Estimates for ideal, clean interfaces

Calculations on WN (101̄2) deposited on CaWO₄ (001) with ML-predicted r²SCAN+rVV10 (remark: this method failed a lab check: work of separation) yield a W_sep of 1.7 J/m2.
Calculations on the Ir (111)/Ta₃N₅ (011) (pseudobrookite type) interface with ML-predicted r²SCAN+rVV10 (remark: this method failed its lab check) yield a W_sep of 1.9 J/m2.